Machine-learning estimates, not calculations

formula, method, remark, W_sep [J/m^2]
Im3̄m W(110)/P6̄m2 WC(101̄0), surrogate r²SCAN+rVV10, -, 5.9
Fm-3m MnSe(100) on F-43m ScPtSb(110), surrogate r²SCAN+rVV10, -, 1.1
Cmcm TaB(010) on Pnnm CrB4(100), surrogate r²SCAN+rVV10, -, 5.6
P6/mmm NbAu2(11-20) on R-3 TiNb3O6(10-11), surrogate r²SCAN+rVV10, this method failed a lab check: work of separation, 1.6
P6/mmm NdGa2(10-11) on Cmcm NiB(110), surrogate r²SCAN+rVV10, -, 3.1
P3̄1c Ti₃O(0001)/Pm3̄m ErMg(111), surrogate r²SCAN+rVV10, -, 3.3
CuAu(101) on top of Al-terminated LiAlO₂(101), surrogate r²SCAN+rVV10, this method failed a lab check: a work of adhesion's change between two substrates, 1.2
R-3c LaCuO3(10-14) on Fm-3m CdF2(110), surrogate r²SCAN+rVV10, this method failed a lab check: work of separation, 1.1
Pm3̄m RuAl(100)/P6₃/mmc Cr₂AlC(101̄0), surrogate r²SCAN+rVV10, -, 3.6
I4̄2m Cu₂CdSnTe₄(001)/P3̄m1 Mg₃Sb₂(101̄1), surrogate r²SCAN+rVV10, -, 0.6
P4/nmm LaOCl(001)/I4̄2d CdSiAs₂(110), surrogate r²SCAN+rVV10, -, 0.3
Fm3̄m Pt(111)/P4/mmm FePt(001), surrogate r²SCAN+rVV10, -, 5.1